Crystal; Space group; Method; Heat of formation [eV/atom]
In20Au3MgSe32; Fmm2, No. 42; ML-r2SCAN+rVV10; -0.6